ML-r2SCAN+rVV10 gives the FeGa₂S₄ bilayer (remark: this method failed a lab check) a work of separation of 0.263 J/m².
ML-r2SCAN+rVV10 gives the CdGa₂Se₄ bilayer (remark: this method failed a lab check) a work of separation of 0.275 J/m².
ML-r2SCAN+rVV10 gives bilayer VRhTe4 (remark: this method failed a lab check) a work of separation of 0.417 J/m².
ML-r2SCAN+rVV10 gives bilayer Ca2CuO2I2 (remark: this method failed a lab check) a work of separation of 0.254 J/m².
ML-r2SCAN+rVV10 predicts that a bilayer of phosphorus in the group 64 structure (remark: this method failed a lab check) has a work of separation of 0.374 J/m².
ML-r2SCAN+rVV10 gives the SrBi₂O₄ bilayer (remark: this method failed a lab check) a work of separation of 0.353 J/m².
ML-r2SCAN+rVV10 gives the TiSe₂ bilayer (remark: this method failed a lab check) a work of separation of 0.329 J/m².
ML-r2SCAN+rVV10 gives the CoPS₃ bilayer (remark: this method failed a lab check) a work of separation of 0.294 J/m².
ML-r2SCAN+rVV10 predicts that the SnSe bilayer (remark: this method failed a lab check) has a work of separation of 0.494 J/m².
ML-r2SCAN+rVV10 gives the CrAgP₂S₆ bilayer (remark: this method failed a lab check) a work of separation of 0.252 J/m².
ML-r2SCAN+rVV10 predicts that bilayer CrAsS3 (remark: this method failed a lab check) has a work of separation of 0.292 J/m².
ML-r2SCAN+rVV10 gives bilayer TaNi2Se3 (remark: this method failed a lab check) a work of separation of 0.343 J/m².
ML-r2SCAN+rVV10 gives the SnBi₂ bilayer (remark: this method failed a lab check) a work of separation of 0.394 J/m².
ML-r2SCAN+rVV10 gives the Cr₂TlS₃ bilayer (remark: this method failed a lab check) a work of separation of 0.408 J/m².
ML-r2SCAN+rVV10 predicts that the MgTaSe₃ bilayer (remark: this method failed a lab check) has a work of separation of 0.322 J/m².
ML-r2SCAN+rVV10 predicts that the SnI₂ bilayer (remark: this method failed a lab check) has a work of separation of 0.186 J/m².
ML-r2SCAN+rVV10 predicts that the CaHI bilayer (remark: this method failed a lab check) has a work of separation of 0.229 J/m².
ML-r2SCAN+rVV10 predicts that the InTe bilayer (remark: this method failed a lab check) has a work of separation of 0.229 J/m².
ML-r2SCAN+rVV10 predicts that the CaPSe₃ bilayer (remark: this method failed a lab check) has a work of separation of 0.215 J/m².
ML-r2SCAN+rVV10 predicts that bilayer Sr2CoO2Cl2 (remark: this method failed a lab check) has a work of separation of 0.367 J/m².
ML-r2SCAN+rVV10 predicts that bilayer P2Te2Se (remark: this method failed a lab check) has a work of separation of 0.330 J/m².
ML-r2SCAN+rVV10 predicts that bilayer BiSbSe3 (remark: this method failed a lab check) has a work of separation of 0.290 J/m².
ML-r2SCAN+rVV10 predicts that the AgSe₂Br bilayer (remark: this method failed a lab check) has a work of separation of 0.287 J/m².
ML-r2SCAN+rVV10 gives bilayer FePS3 (remark: this method failed a lab check) a work of separation of 0.269 J/m².